A machine-learned model estimated all of the following values to approximate the stated functional; they are not calculations or measurements. Some random noise has been added.

Question: For one H atom in an interstitial position held at the vacancy-centred Sb3V cluster in Si-I, what is the interstitial binding energy (relative to the existing neutral cluster and a distant neutral interstitial, positive if bound) in ML-predicted HSE06? Answer: 2.4 eV.
With exchange and correlation described by ML-predicted r2SCAN, the dopant segregation energy for Al occupying one Si site where amorphous TaYO4 meets Si(001) (remark: an idealized interface; a learned potential made the glass) is about -0.79 eV.
Question: For interstitial C next to interstitial Mn in zinc-blende AlAs (F-43m), what is the binding energy (positive if they attract) (between neutral defects) in ML-predicted HSE06? Answer: 3.2 eV.
Note that the ML-predicted r2SCAN+rVV10 work of separation (relaxed, with the impurity staying on whichever surface gives the lower energy) for the Cu(111)/B-terminated NbB2(0001) (aluminium diboride type) boundary decorated with a sheet density of 1.1e15 H atoms per cm² (remark: this method has passed no lab check, and failed one on pairs that react) is about 1.3 J m⁻².
Modelling the interface between Ta(110) and Sr-terminated SrHfO3(101) (orthorhombic perovskite type) containing N at 10.5 atoms per nm² (remark: this method failed a lab check: a work of adhesion's change between two substrates) with ML-predicted r2SCAN+rVV10, one finds that the film-substrate work of separation (including relaxation, with the impurity remaining on the surface where it is more stable) is 1.5 J m⁻².
For interstitial C next to interstitial Nb in zinc-blende SiGe (F-43m, an ordered alloy), the complex binding energy (neutral pair from neutral constituents, positive means attraction) at the ML-predicted HSE06 level of theory is 1.9 eV.
Within the ML-predicted HSE06 approximation, the binding energy of the complex for neutral pair from neutral constituents (positive = bound) for the (Mn_{Si} + Ti_{Si}) complex in diamond cubic silicon takes the value about 1.3 eV.
Q: What is the ML-predicted HSE06 binding energy Eb (neutral pair from neutral constituents, isolated defects minus complex) for a complex of interstitial N and a Sr atom occupying a Ge lattice site in zinc-blende SiGe (ordered alloy structure)? A: 2.7 eV.
Estimated interfacial dopant segregation energy for an extra Au atom between lattice sites in the interfacial region of Zr3Cu4Si2/Si(110) (remark: an idealized interface) (ML-predicted r2SCAN): -2.4 eV.
The ML-predicted HSE06 number for the E_b (neutral defects, positive if bound) of a nearest-neighbor Li(Si)–Ag(Si) pair in Si-I is about 2.1 eV.
With exchange and correlation described by ML-predicted r2SCAN, the interfacial dopant segregation energy for interstitial B at the interface of amorphous Sc0.8Y0.2O1.5 on Si(001) (remark: an idealized interface; a learned potential made the glass) is -1.0 eV.
Evaluating the relaxed interfacial work of separation for Pb(111) in contact with Ti-terminated Ti5Si3(10-11) (Mn5Si3 type) across an interface containing 1.2e15 atoms/cm² of S (remark: this method has passed no lab check, and failed one on pairs that react) with ML-predicted r2SCAN+rVV10 gives about 0.8 J m⁻².
This section concerns diamond-cubic Ge (Fd-3m) containing the Ni interstitial attached to the vacancy-centred Bi3V cluster, whose trap binding energy (last interstitial only, all species neutral, positive if trapped) in ML-predicted HSE06 is 1.1 eV.
Using ML-predicted HSE06, we find that the complex binding energy (neutral defects, isolated defects minus complex) for a Si–Zr defect pair (Si_O–Zr_i) in alpha-Al2O3 (R-3c) is about 5.82 eV.
The predicted solute segregation energy (energy with the dopant at its preferred interface site less that with it in the semiconductor) for the Mn_i defect in the interfacial region of IrGe/Si(111) (remark: an idealized interface), using ML-predicted r2SCAN, is about -1.2 eV.
For a single Ni interstitial held at a cluster of three Sn substituted next to a vacancy in Si, the interstitial detachment energy (cost of moving the added interstitial far from the cluster, all species neutral) expected from ML-predicted HSE06 is 1.38 eV.
